Rough figures, taken from calculations and perturbed at random.

The approximate r²SCAN segregation energy from bulk GaSb for the InAs/GaSb(001) heterojunction with an interfacial Al_Ga defect (0.66×10¹⁴ per cm²) is about -0.09 eV.
Turning to S in place of Sb at the interface of InAs on GaSb(001) (1.33×10¹⁴ per cm²), the approximate HSE segregation energy from bulk GaSb amounts to -0.31 eV.
The table lists the approximate HSE segregation energy from bulk In0.5Ga0.5P for Zn substituting for Al, Ga or In at the In0.5Al0.5P/In0.5Ga0.5P(001) interface (1.55×10¹⁴ per cm²) as about -0.02 eV.
Approximate r²SCAN | Li as an interstitial at the interface of Si0.5Ge0.5 on Si(001) (0.84×10¹⁴ per cm²) (remark: the alloy is an ordered stand-in) | energy of segregation from the silicon interior to the interface | about -0.16 eV
At the approximate r²SCAN level, the segregation energy from bulk In0.5Ga0.5As for As- or P-site S at the In0.5Ga0.5As-on-InP(001) interface (0.72×10¹⁴ per cm²) is -0.05 eV.
For S in place of Ge or Si at the interface of Si0.5Ge0.5 on Si(111) (1.95×10¹⁴ per cm²) (remark: the alloy is an ordered stand-in), the approximate HSE energy of segregation from the silicon interior to the interface is -0.02 eV.
For a system consisting of Li as an interstitial at the interface of Ge on Si(001) (1.69×10¹⁴ per cm²), the approximate HSE energy of segregation from the germanium interior to the interface is -0.12 eV.
For reference, the approximate r²SCAN segregation energy from bulk Si0.5Ge0.5 for B incorporated on Ge or Si sites at the boundary between the Si0.5Ge0.5 layer and the underlying Si(001) (1.69×10¹⁴ per cm²) (remark: the alloy is an ordered stand-in) is about 0.03 eV.
Entry for Zn substituting for Ge or Si at the interface of Ge grown on Si0.25Ge0.75(001) (1.59×10¹⁴ per cm²) (remark: the alloy is an ordered stand-in): approximate HSE segregation energy from bulk Si0.25Ge0.75 = about -0.15 eV.
